compound	space group	case	theory	remark	result
Ba2H3F	Pmc21, orthorhombic	(100) face, from the bulk band edges	ML-r2SCAN	-	IP 4.60 eV
CsBaF3	Pnma, orthorhombic	(100) face, from the bulk band edges	ML-r2SCAN+rVV10	-	IP 7.16 eV
LuPd2Pb	Fm-3m	-	ML-r2SCAN	-	estimated band gap 0.00 eV
ordered Sc5As1.5P0.5	C2/c, monoclinic	(10-1) face	ML-r2SCAN+rVV10	-	γ_surf 1.44 J m⁻²
Ti3Sb5	P4/mmm, tetragonal	V_Ti⁰, Ti-rich	ML-r2SCAN	-	E_f 1.60 eV
ZnAlPS	R3m, rhombohedral	-	ML-r2SCAN	-	bulk modulus 82 GPa
MnSn2Br6	C2/m	-	ML-HSE06	-	estimated band gap 3.19 eV
Nb3InB2	P63/mmc	(10-10) surface	ML-r2SCAN	-	E_vac − EF 4.18 eV
Y2WO6	P212121, orthorhombic	(010) face, from the bulk band edges	ML-HSE06	-	IP 8.28 eV
PdCa2	Immm, orthorhombic	(103) face	ML-r2SCAN	-	E_vac − EF 2.84 eV
Co2IO6	P2/m, monoclinic	-	ML-r2SCAN+U	-	estimated band gap 0.55 eV
interface of Ba0.5Sr0.5Zr0.5Hf0.5O3 with BiScO3 grown on BaSn0.75Ti0.25O3(001)	-	-	an ML model of a dielectric-dependent hybrid + spin-orbit coupling	this method failed a lab check	valence band offset ΔEv (positive if lower in BiScO3) -1.19 eV